Machine-learning estimates, not calculations

Fe2B(001) on a Sr3P4(110) substrate by estimated r2SCAN+rVV10 (remark: this method failed a lab check: work of separation) -> work of separation 1.43 J/m²
Ti3O(10-11) on a Ti2AlN(0001) substrate by estimated r2SCAN+rVV10 -> work of separation 3.82 J/m²
Y2C3(110) on an InP(110) substrate by estimated r2SCAN+rVV10 (remark: this method failed a lab check: work of separation) -> work of separation 1.8 J/m²
Fd-3m YNi2(100) on P42/nmc ZrO2(001) by estimated r2SCAN+rVV10 (remark: this method failed a lab check: work of separation) -> work of separation 2.43 J/m²
YPd3(111) on a CoAl(100) substrate by estimated r2SCAN+rVV10 -> work of separation 3.86 J/m²
Y(0001) in contact with Pd-ended PdCoO2(0001) by estimated r2SCAN+rVV10 (remark: this method has passed no lab check, and failed one on pairs that react) -> work of separation 4.99 J/m²
CaZnF4(101) on an YCuS2(100) substrate by estimated r2SCAN+rVV10 -> work of separation 1.18 J/m²
Ti3O(0001) on a HgI2(001) substrate by estimated r2SCAN+rVV10 (remark: this method failed a lab check: work of separation) -> work of separation 2.46 J/m²